A fitted model's guesses for possibly hypothetical materials

At the ML-DD-RSH-CAM level, Cu on Zn's site in ZnPuNAs [Cc] (remark: further charges may be stable) shows an acceptor ionization energy (0/−1) of 0.2 eV. According to ML-r2SCAN, Sr₃AlP₃ [No. 176] has a bulk modulus of 43 GPa. According to ML-r2SCAN, from the Fermi surface, Hf₃ZrAl₂Co₆ [No. 225] has a mean intraband plasma frequency of 3.4 eV. At the ML-r2SCAN level, a neutral O vacancy in Np2O2Cl5 [C2/m] (O-rich) shows an E_form of 3.7 eV. According to ML-HSE06+SOC, In0.75Al0.25As0.75Sb0.25/GaAs on Al0.4375Ga0.5625As(001) (remark: this method failed a lab check) has a VBO (In₀.₇₅Al₀.₂₅As₀.₇₅Sb₀.₂₅ relative to GaAs) of 0.5 eV. According to ML-r2SCAN+U, the Ca₂NiUO₆(101̄) surface [No. 2] has a surface energy γ of 1.1 J/m^2. According to ML-r2SCAN+rVV10 with HSE06 band edges, the Ag₃Sn(001)/Sr₂TiO₄(001) interface, lattice match 2 (remark: this method failed a lab check) has an n-type barrier height of 0.8 eV. At the ML-r2SCAN level, KNaFe₈Sb₁₂P₁₂ [No. 204] shows an estimated VBM–CBM gap of 0.0 eV. At the ML-r2SCAN with HSE06 band edges level, substitutional nitrogen on the selenium site in RhSbSe [No. 198] (remark: further charges may be stable) shows an acceptor ionization energy (0/−1) of 0.6 eV. According to ML-r2SCAN, Y₃Zn₂Ge₃ [No. 108] has a bare plasma frequency ωpl of 2.4 eV. According to ML-r2SCAN+rVV10 with HSE06 band edges, Ir(111) on Ta2O5(100) (B-type pentoxide structure) has an n-type barrier height of 1.3 eV. At the ML-r2SCAN+rVV10 level, the Ca₃In₂Ge₃O₁₂ garnet(110) surface shows a VBM depth below vacuum of 5.8 eV. At the ML-r2SCAN+rVV10 level, glassy Ti₀.₈₂Pb₀.₁₈O₁.₈₂ (remark: a learned potential made the glass) shows a mass density of 5.0 g/cm³. According to ML-r2SCAN, amorphous Si76Mg17Y7 oxide (remark: a learned potential made the glass) has a zero-frequency dielectric constant of 5.5. At the ML-r2SCAN+rVV10 level, LiAg₂SbSeS₃ [No. 1] shows a shear modulus of 12 GPa. At the ML-r2SCAN, quasi-harmonic to first order level, MgP₂ [No. 96] shows a mean linear thermal expansion coefficient at 300 K from r2SCAN of 5 ppm/K. According to ML-r2SCAN, the HfPt₂(001) surface [No. 139] has an E_vac − EF of 4.9 eV. According to ML-r2SCAN, the (101) surface of KMnIr5Ru3W [P-42m] has an E_vac − EF of 3.9 eV. According to ML-r2SCAN with HSE06 band edges, substitutional lithium on the beryllium site in BeGeP₂ [No. 122] (remark: further charges may be stable) has an acceptor ionization energy (0/−1) of 0.0 eV. At the ML-HSE06 level, Mg₈Hg₃MoTe₁₂ [No. 1] shows an estimated VBM–CBM gap of 0.9 eV. According to ML-r2SCAN+rVV10, BiAlN₂ [No. 62] has a formation energy from the elements of -0.5 eV atom⁻¹. At the ML-r2SCAN+rVV10 level, glassy Si₀.₇₂H₀.₁₈C₀.₁ (mass density 2.052 g cm⁻³) (remark: a learned potential made the glass) shows a Young's modulus E of 89 GPa. At the ML-r2SCAN+rVV10 level, the Ge₅S₆N₂O₁₈F₈(1̄11) surface [No. 14] (from the bulk band edges) shows a VBM depth below vacuum of 8.6 eV. According to ML-r2SCAN+rVV10, FrNiPS₄ [No. 140] (remark: without LO-TO splitting) has a highest-frequency Γ mode without LO–TO splitting of 600 cm^-1.